Estimated by a model fitted to DFT

zinc-blende gallium arsenide in F-43m, interstitial tantalum diffusion, +1 charge state by ML-estimated r²SCAN => migration barrier 1.64 eV
ordered zinc-blende SiGe in F-43m, interstitial vanadium diffusion, +1 charge state by estimated HSE => migration barrier 1.06 eV
WS2 in P63/mmc, Cr migration by the interstitial mechanism, bulk 2H, charge +3 by estimated HSE => migration barrier 1.24 eV
zinc-blende ZnSe in F-43m, migration of the F(Se)–V(Se) pair, +1 charge state by ML-predicted r²SCAN => migration barrier 2.21 eV
GeO2 in P42/mnm, Co migration by the interstitial mechanism, rutile, charge +1 by ML-predicted HSE => migration barrier 0.48 eV
corundum alumina in R-3c, migration of the W(Al)–V(Al) pair, neutral by ML-r²SCAN => migration barrier 2.92 eV
rock-salt titanium carbide in Fm-3m, migration of the Cd(Ti)–V(Ti) pair by ML-estimated r²SCAN => migration barrier 4.72 eV
zinc-blende ZnTe in F-43m, interstitial cobalt diffusion, +1 charge state by ML-estimated r²SCAN => migration barrier 0.37 eV